All values below are estimates from a machine-learned model of what the named method would give, not calculations or measurements. Some random noise has been added.

We report the ML-HSE06 pair binding energy (neutral pair from neutral constituents, energy released on pairing) for S on O's site next to Sr on In's site in bixbyite In2O3 (Ia-3) as 0.2 eV.
The ML-r2SCAN+rVV10 work of separation (relaxed, with the impurity staying on whichever surface gives the lower energy) for a layer of Ta(110) on a substrate of BaO-terminated BaTiO3(001) with 3.2e14 atoms/cm² of carbon sandwiched between them (remark: this method failed a lab check: a work of adhesion's change between two substrates) is 1.1 J m-2.
System: Co on Ga's site next to interstitial Mo in CuAu-I ordered InGaAs2 (P-4m2, an ordered alloy); functional: ML-HSE06; pair binding energy (neutral defects, positive means attraction): 1.9 eV.
Checked the ML-HSE06 binding energy (positive if they attract) (between neutral defects) for the complex formed by cobalt in an interstitial position and arsenic replacing oxygen in tetragonal germanium dioxide and got 2.67 eV.
The ML-r2SCAN+rVV10 value of the relaxed work of separation for Mo5Si3(101) covered first with sulfur at a coverage of 1/2 ML and then with NiAl(110) (remark: this method has passed no lab check, and failed one on pairs that react) is 1.5 J m-2.
Result for zinc occupying one Si site at the buried interface of EuSi2 (ThSi2 type)-covered Si(110) (remark: an idealized interface), ML-r2SCAN level, dopant segregation energy: about -1.9 eV.
Note that the ML-HSE06 complex binding energy (neutral pair from neutral constituents, positive means attraction) for the gold-silicon pair (Au(W)–Si(W)) in 2H-Se2W (P6_3/mmc) is 1.3 eV.
The short answer is that the ML-HSE06 pair binding energy (energy cost of separating the pair) for neutral defects for a Pt atom occupying a Ge lattice site neighboring an Ag atom occupying a Si lattice site in zinc-blende Si0.5Ge0.5 (ordered alloy phase) is about 0.2 eV.
